ML-DFT-HSE06 gives a La-on-Al antisite in BaLa2MnAl2O9 (No. 2) (remark: further charges may be stable) a transition level ε(+/0) measured from the VBM of 0.5 eV. ML-HSE06 + spin-orbit coupling gives the In0.5Ga0.5As0.5625Sb0.4375/Ga0.9375Al0.0625Sb heterojunction, coherently strained to (001)-oriented GaSb (remark: this method failed a lab check) an Ec(Al0.0625Ga0.9375Sb) - Ec(In0.5Ga0.5As0.5625Sb0.4375) of 0.6 eV.